Every entry in this file is a machine-learned estimate of what the listed functional would return, not a calculated or measured result. Some random noise has been added.

Within the ML-estimated r2SCAN+rVV10 approximation, the relaxed separation work (lower of the values for leaving the impurity on the film or on the substrate) for Cu(111) deposited over S at 1/4 monolayer coverage on MgF2(100) (rutile structure) (remark: this method failed a lab check: a work of adhesion's change between two substrates) takes the value 0.34 J/m2.
The table lists the ML-estimated HSE06 pair binding energy for the nearest-neighbour configuration of the Zn interstitial and substitutional Cu on the Ce site in CeO2 (Fm-3m) (remark: all defects neutral) as 4.8 eV.
ML-estimated r2SCAN | the As-on-Si substitution at the interface between CrGe and Si(111) (remark: an idealized interface) | segregation energy (final minus initial energy as the dopant leaves the semiconductor interior for the best interface site) | -0.62 eV
Q: What is the ML-estimated r2SCAN work of separation for B-ended TiB2(0001) (aluminium diboride structure) covered first with S at 10.8 atoms per nm² and then with Au(111) (remark: not checked against measurements)? A: 0.2 J/m2.
The table lists the ML-estimated r2SCAN relaxed separation work for La(001) on YF3(010) (β-YF3 structure) with H at an areal density of 8.4 nm^-2 between them (remark: not checked against measurements) as about 0.89 J/m2.
For a system consisting of an extra vanadium atom between lattice sites with the Mn_Si substitutional defect as its nearest neighbour in SiGe, ordered as zinc blende (the real alloy is random), the ML-estimated HSE06 association energy (energy released on pairing, with all species neutral) is about 3.0 eV.
Within ML-estimated r2SCAN, the work of separation after relaxation for the Bi(0001)-on-TaN-ended tungsten carbide-type TaN(10-11) interface carrying 4.9 atoms/nm² of B (remark: not checked against measurements) comes to 1.1 J/m².
For reference, the ML-estimated r2SCAN best-site segregation energy for Te on a host lattice site located at the Ge(001)/YGa6 boundary (remark: an idealized interface) is -1.37 eV.
Density functional theory with ML-estimated HSE06 puts the neutral-pair binding energy for the Pd_i defect directly beside substitutional Cr on the In site in In2O3 at 1.0 eV.
Here the neutral-pair binding energy for the 1NN complex of Zr substituting for Si with Cl on the Si sublattice in Si is given by ML-estimated HSE06 as about 2.5 eV.
The ML-estimated HSE06 value of the incremental binding energy (separate cluster and interstitial minus the combined complex, all neutral) for the defect in Ge (Fd-3m) made by adding a single Nb interstitial to a vacancy decorated with four Ga on adjacent substitutional sites is 2.35 eV.
Estimated segregation energy (dopant energy at the best interface site minus that inside the semiconductor) for the Pd interstitial at the Mo3Ge/Si(110) interface (remark: an idealized interface) (ML-estimated r2SCAN): about -2.2 eV.
For the neutral binding energy (referenced to the two isolated neutral defects, positive if pairing is favoured) for the Sb_O substitutional defect with the Mn_Si substitutional defect as its nearest neighbour in orthorhombic Si2N2O, the ML-estimated HSE06 value is 2.6 eV.
Within ML-estimated r2SCAN, the relaxed work of separation for Cu(001) bonded to ZrN(001) (rock salt structure) with C impurities at 9.5e14 cm⁻² in between (remark: not checked against measurements) comes to 1.31 J/m2.
For the segregation energy per atom (most stable interface position minus a position inside the semiconductor) for one Li atom in an interstitial position at the La3In/Si(001) interface (remark: an idealized interface), the ML-estimated r2SCAN value is -0.3 eV.
